Approximate values: calculated results with some random noise added.

Property: energy of segregation to the interface from within Si0.5Ge0.5; system: F as an interstitial at the interface of Si0.5Ge0.5 on Si(111) (1.95×10¹⁴ per cm²) (remark: the alloy is an ordered stand-in); approximate r2SCAN value: about -0.1 eV.
The predicted segregation energy with respect to a bulk site for substitutional P on Si site 1 (2 Ge and 2 Si neighbors) in layer 3 of the a-Ti0.50(Si,Ge)0.50/Si0.5Ge0.5 interface (sample 1), using approximate r2SCAN (VASP, unrelaxed), is about -0.32 eV.
In the approximate r2SCAN description of Mg on In's site next to Si on In's site in bixbyite In2O3 (Ia-3) (remark: the host may rearrange around Mg_In–Si_In(+2); the host may rearrange around Mg_In(+1)), the pairing energy ((Mg_In-Si_In)²⁺ from Mg_In⁺ + Si_In⁺, energy released on pairing) is 0.07 eV.
The approximate HSE06 + spin-orbit coupling conduction-band offset (GaAs minus In0.1875Al0.75Ga0.0625P) for In0.1875Al0.75Ga0.0625P/GaAs, strained to GaAs (001) is about 0.10 eV.
With approximate PBE0, the pairing energy ((Li_Zn-V_Zn)³⁻ from Li_Zn⁻ + V_Zn²⁻, energy released on pairing) for a lithium–vacancy defect pair (Li_Zn–V_Zn) in zincite (zinc(II) oxide) (remark: Li_Zn probably holds its hole too weakly here) is about -0.33 eV.
The approximate HSE06 result for the (0/+) defect level below the bottom of the conduction band of a germanium–vacancy defect pair (Ge_Al–V_Al) in wurtzite aluminum nitride is 4.18 eV.
We consider V_Ta-mediated Ge_Ta diffusion in bcc tantalum metal, for which the approximate r2SCAN E_b (solute–vacancy, positive = attractive) is about 0.5 eV.
Using approximate r2SCAN, we find that the relative energy of the interface interstitial (main interface site as zero) for interstitial Cu at the InAs/GaSb(001) interface (areal density 1.33 × 10¹⁴ cm⁻²) is 0.1 eV.
Our approximate r2SCAN+rVV10 with HSE06 band edges estimate of the conduction-band offset (BaTiO3 minus RuIn3) for orthorhombic BaTiO3(010)/RuIn3(101) is -0.41 eV.
In this work, the conduction-band offset (BaAu2O4 minus NiF2) for BaAu2O4(112)/NiF2(110) at the approximate r2SCAN+rVV10 with HSE06 band edges level is -1.87 eV.
This section concerns a barium–tin defect pair (Ba_Hf–Sn_Hf) in m-hafnium dioxide (remark: the host may rearrange around Ba_Hf–Sn_Hf(0); the host may rearrange around Ba_Hf(0)), whose pairing energy (neutral defects, energy released on pairing) in approximate HSE06 is about 1.02 eV.
In the case of CaZrO3(010) on a BiOI(001) substrate, the work of separation (WoS) from approximate r2SCAN+rVV10 is 1.17 J/m^2.
For a system consisting of V_Si-mediated P_Si diffusion in 4H-silicon carbide (+1 charge state) (remark: The program warned of excitonic_instability at the lowest form or on the highest hop, so an electronic state may not be the lowest; At the highest saddle the closed shell isn't the lowest electronic state; If the spin changes on the way, to 2 unpaired electrons, the barrier in r2SCAN could be as low as 5.53 eV; If the spin changes on the way, to 2 unpaired electrons, the barrier in HSE06 could be as low as 6.24 eV), the approximate HSE06 energy barrier for migration within the (0 0 1) plane is about 7.00 eV.
With the approximate r2SCAN+rVV10 functional, the work of separation (WoS) for YSe(100) on a LaOBr(001) substrate (remark: this method failed a lab check: work of separation) works out to about 0.67 J/m^2.
For the conduction-band offset (Si minus Si0.53125Ge0.46875) for Si0.53125Ge0.46875/Si on Si(110), the approximate HSE06 + spin-orbit coupling value is -0.28 eV.
